Output of a DFT surrogate for possibly hypothetical materials

ML-hybrid DFT (HSE06) run on CaSnAl4O8 (space group P21/m) (remark: without LO-TO splitting) finished: top zone-centre optical mode = 956 1/cm
ML-r2SCAN+rVV10 run on Sr2CaGa2P4 (space group C2/m) (remark: without LO-TO splitting) finished: top zone-centre optical mode = 357 1/cm
ML-r2SCANh run on Ti2MoSi(PO4)6 (space group R3) (remark: without LO-TO splitting) finished: top zone-centre optical mode = 1312 1/cm
ML-DFT (r2SCAN) run on Ca2BeB4RhO12 (space group P212121) (remark: without LO-TO splitting) finished: top zone-centre optical mode = 1386 1/cm
ML-DFT (r2SCAN) run on Y8Ti6SnGeO28 (space group Cc) (remark: without LO-TO splitting) finished: top zone-centre optical mode = 809 1/cm
ML-DFT (r2SCAN) run on TiSn4O10 (space group P-421m) (remark: without LO-TO splitting) finished: top zone-centre optical mode = 799 1/cm
ML-DFT (r2SCAN) run on PtSc2ZrO6 (space group Cmmm) (remark: without LO-TO splitting) finished: top zone-centre optical mode = 725 1/cm
ML-r2SCAN+U run on NiSnTeO6 (space group P42nm) (remark: without LO-TO splitting) finished: top zone-centre optical mode = 796 1/cm
ML-DFT (r2SCAN) run on RbIO4 (space group I41/a) (remark: without LO-TO splitting) finished: top zone-centre optical mode = 865 1/cm
ML-r2SCAN+U run on SrCa3Ni12C16O48 (space group R3) (remark: without LO-TO splitting) finished: top zone-centre optical mode = 1597 1/cm
ML-r2SCAN+U+rVV10 run on InBr3 (space group P312) (remark: without LO-TO splitting) finished: top zone-centre optical mode = 207 1/cm
ML-DFT (r2SCAN) run on Ag2FeInS4 (space group I-42m) (remark: without LO-TO splitting) finished: top zone-centre optical mode = 343 1/cm
ML-DFT (r2SCAN) run on Ba2AcZn2TaO8 (space group P4/mmm) (remark: without LO-TO splitting) finished: top zone-centre optical mode = 751 1/cm
ML-DFT (r2SCAN) run on V2Pd5Cu (space group P4/mmm) (remark: without LO-TO splitting) finished: top zone-centre optical mode = 236 1/cm
ML-DFT (r2SCAN) run on Ba3CuGePt2O3F14 (space group P-1) (remark: without LO-TO splitting) finished: top zone-centre optical mode = 843 1/cm
ML-r2SCAN+U run on MgMnCo4Ag2F16 (space group Amm2) (remark: without LO-TO splitting) finished: top zone-centre optical mode = 524 1/cm